Machine-learning estimates, not calculations

MgAg (100) [Pm-3m] on a TiSi (001) [Pnma] substrate by ML-estimated r2SCAN+rVV10 → work of separation 2.12 J/m²
IrO2 (110) [P4_2/mnm] on a Na4OI2 (001) [I4/mmm] substrate by ML-estimated r2SCAN+rVV10 (remark: this method failed a lab check: work of separation) → work of separation 0.77 J/m²
P42/mnm IrO2(110) on Fm-3m NbN(100) by ML-estimated r2SCAN+rVV10 → work of separation 3.66 J/m²
TaGe2 (0001) [P6_222] on a TiSi2 (001) [Fddd] substrate by ML-estimated r2SCAN+rVV10 → work of separation 4.39 J/m²
PtCoO2 (11-20) [R-3m] on a RbCl (100) [Fm-3m] substrate by ML-estimated r2SCAN+rVV10 (remark: this method failed a lab check: work of separation) → work of separation 0.66 J/m²
PtSi (011) [Pnma] on an InVO4 (010) [Cmcm] substrate by ML-estimated r2SCAN+rVV10 (remark: this method failed a lab check: work of separation) → work of separation 1.74 J/m²
W (110)/B-ended MgB2 (10−14) interface by ML-estimated r2SCAN+rVV10 (remark: this method has passed no lab check, and failed one on pairs that react) → work of separation 3.55 J/m²
Zr (10-11) [P6_3/mmc] on a KAs (010) [P2_12_12_1] substrate by ML-estimated r2SCAN+rVV10 (remark: this method failed a lab check: work of separation) → work of separation 1.49 J/m²